Pt₂B (0001)/GdTaO₄ (001), lattice match 3; ML-r2SCAN+rVV10 (remark: this method failed a lab check); work of separation 1.14 J/m²
Ca₃PN (110)/GeO₂ (101̄0) [P3₂21]; ML-r2SCAN+rVV10 (remark: this method failed a lab check); work of separation 2.60 J/m²